Rough figures, taken from calculations and perturbed at random

approximate HSE run on monoclinic HfO2, C_{O}–H_{i} (remark: C_O–H_i(+7) may not be converged; the host may rearrange around C_O(+6); C_O(+6) may not be converged) finished: binding energy (positive if they attract) (C_O(+6) + H_i(+1) → C_O–H_i(+7)) = -1.65 eV
approximate HSE run on AlN, Ti_{Al}–Zn_{Al} finished: binding energy (positive if they attract) (Ti_Al(+1) + Zn_Al(-1) → Ti_Al–Zn_Al(0)) = 0.62 eV
approximate HSE run on alpha-SnO, N_{O}–V_{O} finished: binding energy (positive if they attract) (N_O(-1) + v_O(0) → N_O–v_O(-1)) = -0.2 eV
approximate HSE run on 4H-SiC (space group P63mc), Cl_{C}–N_{C} finished: binding energy (positive if they attract) (Cl_C(-1) + N_C(+1) + e⁻ → Cl_C–N_C(-1)) = 0.33 eV
approximate HSE run on InP, O_{P}–V_{In} (remark: O_P–v_In can rearrange into a lower defect; v_In can rearrange into a lower defect) finished: binding energy (positive if they attract) (O_P(+1) + v_In(-2) → O_P–v_In(-1)) = 2.03 eV
approximate HSE run on tetragonal SrTiO3, V_{O}–H_{i} (remark: sensitive to the host's soft mode; the perfect host can distort, which the reference lacks) finished: binding energy (positive if they attract) (Fermi level at the host's own trapped hole's level) = -0.06 eV
approximate HSE run on ZnSe, diffusion of interstitial Ga, charge state +1 finished: migration barrier (in all three dimensions) = 0.67 eV
approximate r²SCAN run on GaSb (space group F-43m), Hf migration by the vacancy mechanism, zinc-blende, on Ga's site, paired with a vacancy of Ga, charge -2 (remark: At the lowest form or the saddle a carrier is only weakly bound, and spreads over much of the supercell) finished: migration barrier (in all three dimensions) = 1.99 eV
approximate HSE run on cubic diamond (C), As_{C}–O_{C} (remark: As_C–O_C(0) has rearranged away from the named sites; As_C–O_C(-1) is lower with its parts further apart) finished: transition level above valence band (0/-1) = 3.98 eV
approximate HSE run on α-quartz GeO2, N_{O}–V_{O} (remark: N_O–v_O(+2) has rearranged away from the named sites; a lower state of N_O–v_O(+2) may be missing; the host may rearrange around N_O(+2)) finished: binding energy (positive if they attract) (Fermi level at the host's own trapped hole's level) = -1.68 eV
approximate HSE run on tetragonal rutile SnO2, N_{O}–Sb_{Sn} finished: transition level above valence band (+1/0) = 1.86 eV
approximate HSE run on alpha-Al2O3 (space group R-3c), F on O's site next to interstitial O (remark: F_O–O_i(0) has rearranged away from the named sites) finished: binding energy (positive if they attract) (between neutral defects) = 4.55 eV